Estimates for ideal, clean interfaces

| compound | functional | ideal work of separation (W_sep) [J/m²] |
|---|---|---|
| cubic HoTl(110)/tetragonal Nb₅Te₄(100) | surrogate r2SCAN+rVV10 | 1.1 |
| hexagonal tantalum digermanide (10-10)/orthorhombic YGe₃(010) | surrogate r2SCAN+rVV10 | 2.5 |